Formula, Symmetry, Case, Method, Remark, Result
InNi4Cu, "F-43m, #216", "neutral missing Ni atom (V_Ni), in the nickel-rich limit", ML-r2SCAN, -, formation energy 0.77 eV
PtO2(110)/InP(110) heterointerface, -, -, ML-r2SCAN+rVV10 with HSE06 band edges, -, valence offset (film less substrate) -0.36 eV
Mn3Sb12S22, "P42/n, #86", -, ML-r2SCAN+rVV10, -, estimated band gap 1.13 eV
amorphous Ga0.33B0.33Hf0.17Si0.17Ox, -, -, ML-r2SCAN with HSE06's shift, a learned potential made the glass; this method failed a lab check, estimated Tauc gap 5.47 eV
amorphous Hf83Sc17 oxynitride with 24% N, -, -, ML-r2SCAN with HSE06's shift, a learned potential made the glass; this method failed a lab check, estimated Tauc gap 3.79 eV
NaGd3W3GeO16, "P-4, #81", -, ML-r2SCAN, without LO-TO splitting, highest zone-center phonon frequency 907 cm-1
"amorphous Y–N–Te (80 at.% Y, 6 at.% N and 14 at.% Te)", -, -, ML-r2SCAN, a learned potential made the glass; the modulus is about 15% above a fully relaxed glass's, Young's modulus 46.9 GPa
Al0.8125Ga0.1875As/Al0.9375Ga0.0625As0.8125P0.1875 on Al0.375Ga0.625P(001), -, -, ML-HSE06 with spin–orbit coupling, this method failed a lab check, electron barrier from the first layer into the second -0.10 eV
SrCu2Ge3CS10, "Pc, #7", -, ML-r2SCAN, -, static dielectric constant 10.8
C10H18Si2O6, "P3221, #154", -, ML-r2SCAN+rVV10, -, mean electron effective mass 5.4 m_e
PrAgBi4Te2Se6, "P-421m, #113", -, ML-r2SCAN, -, mean lattice thermal conductivity with one isotope of each element at 300 K by the Boltzmann equation in r2SCAN 0.66 W/(m K)
"amorphous Zr–Sb–P–S (8 at.% Zr, 35 at.% Sb, 53 at.% P and 4 at.% S)", -, -, ML-r2SCAN, a learned potential made the glass, static dielectric constant 28.6